Surrogate-model predictions

[ML-estimated r2SCAN+rVV10] Pm-3m TmTl(111) on R-3m NiCl2(0001) (remark: this method failed a lab check: work of separation): interfacial work of separation = 0.99 J/m2
[ML-estimated r2SCAN+rVV10] thallium bromide (110)/CaMg2Bi2 (0001) stack: interfacial work of separation = 0.59 J/m2
[ML-estimated r2SCAN+rVV10] Cmcm NbB(010) on Fd-3m LaNi2(100): interfacial work of separation = 3.66 J/m2
[ML-estimated r2SCAN+rVV10] molybdenum diselenide (0001)/zirconium disulfide (0001) stack: interfacial work of separation = 0.33 J/m2
[ML-estimated r2SCAN+rVV10] Ti5Si4 (001)/ScPd3 (111) stack: interfacial work of separation = 3.31 J/m2
[ML-estimated r2SCAN+rVV10] V3B4 (001)/dicobalt boride (101) stack: interfacial work of separation = 4.82 J/m2
[ML-estimated r2SCAN+rVV10] KTbS2 (0001)/dicesium trisulfide (110) stack: interfacial work of separation = 0.48 J/m2
[ML-estimated r2SCAN+rVV10] barium orthoplumbate (110)/chromium disilicide (10-10) stack: interfacial work of separation = 2.97 J/m2
[ML-estimated r2SCAN+rVV10] scandium (0001)/B-ended ditantalum boride (001) (CuAl2 type) interface (remark: this method has passed no lab check, and failed one on pairs that react): interfacial work of separation = 3.9 J/m2
[ML-estimated r2SCAN+rVV10] Cmcm TiSi2(010) on I4/mmm TaNi2(112): interfacial work of separation = 4.76 J/m2
[ML-estimated r2SCAN+rVV10] Cu3Al (100)/hafnium diselenide (0001) stack (remark: this method failed a lab check: work of separation): interfacial work of separation = 0.48 J/m2
[ML-estimated r2SCAN+rVV10] niobium (100)/Nb3S4 (11-20) stack: interfacial work of separation = 2.66 J/m2
[ML-estimated r2SCAN+rVV10] indium (110)/lutetium monosulfide (100) stack: interfacial work of separation = 1.11 J/m2
[ML-estimated r2SCAN+rVV10] niobium (110)/barium zirconate (110) stack (remark: this method failed a lab check: work of separation): interfacial work of separation = 1.87 J/m2
[ML-estimated r2SCAN+rVV10] R-3m RbSmS2(10-14) on Fm-3m PbS(110): interfacial work of separation = 0.54 J/m2
[ML-estimated r2SCAN+rVV10] P-6m2 NbN(10-10) on P4/mmm SrNb4O6(001): interfacial work of separation = 2.07 J/m2